Machine-learning estimates for real and hypothetical materials (not simulated directly).

Compound & Space group & System & Method & Remark & Result \\
\hline
melt-quenched amorphous Ta₀.₅₆Sn₀.₂₈Ba₀.₁₆O₂.₁₂ & - & - & ML-r2SCAN+rVV10 & a learned potential made the glass & mass density (ρ) 7.1 g/cm^3 \\
tetragonal BeZnSi₂P₄ & I4̄ & cobalt on the zinc site & ML-HSE & further charges may be stable & (0/+1) CTL above the VBM 0.0 eV \\
monoclinic lutetium tantalate (LuTaO₄) & P2/c & interstitial hydrogen atom & an ML model of the study of a defect (r2SCAN, against HSE06's band edges) & further charges may be stable & defect formation enthalpy at mid-gap EF under the growth conditions most favourable to the defect 1.0 eV \\
melt-quenched amorphous SiBCaOxNy (Si:B:Ca = 75:14:11, O:N = 84:16) & - & - & ML-r2SCAN+rVV10 & a learned potential made the glass & energy of formation -2.6 eV/atom \\
amorphous Ge26Sb21S49Se4 & - & - & ML-r2SCAN+D3 & a learned potential made the glass & ΔEf -0.2 eV/atom \\
cubic calcium gallate (CaGa₂O₄) & Fd3̄m & (100) slab & ML-r²SCAN & - & valence band maximum below the vacuum level 5.6 eV \\
triclinic Li₄Ge₃SiO₁₀(210) surface & P1 & - & ML-r2SCAN+rVV10 & - & valence band maximum below the vacuum level 6.7 eV \\
Ga₂AsP(001) with an Yb₃Ge₅ overlayer & - & - & ML-r²SCAN & - & areal energy density of the interface 0.1 J m-2 \\